Approximate values: calculated results with some random noise added.

We consider a-Al2O3 with a crystalline ZrAlN2 metal gate, interfacial oxygen 4.5 nm⁻² (remark: a learned potential made the glass), for which the approximate r²SCAN unrelaxed W_sep is about 4.5 J m-2.
What does approximate HSE give for the association energy (energy released on pairing) for O_F (q = +1) + V_F (q = +1) ⇌ (O_F-V_F) (q = +2) of a complex of an O substitutional on F and the F vacancy in calcium difluoride (No. 225) (remark: the host may rearrange around O_F–v_F(+2); the host may rearrange around O_F(+1))? -0.28 eV.
For the association energy (energy released on pairing) for neutral pair from neutral constituents of a complex of a Si substitutional on La and a H interstitial defect in A-lanthanum(III) oxide, approximate HSE yields about 3.43 eV.
For TiW(100) [bcc (100)] on top of rhombohedral CuAlO2(01-12) (remark: this method failed a lab check: a barrier's change between two metals on one substrate), the barrier height Φ_Bn at the approximate r²SCAN+rVV10 with HSE06 band edges level of theory is 2.2 eV.
Checked the approximate r²SCAN lowest calculated energy vs. the NN pair (charge -1, separation 4.21 Å) for a complex of a Ga substitutional on Al and a N substitutional on O in θ-aluminium oxide and got 0.18 eV.
For a system consisting of Mg on Ti's site next to Nb on Ti's site in rutile TiO2 (P42/mnm) (remark: sensitive to the host's soft mode), the approximate HSE association energy (energy released on pairing) for Mg_Ti (q = -2) + Nb_Ti (q = +1) ⇌ (Mg_Ti-Nb_Ti) (q = -1) is about 0.13 eV.
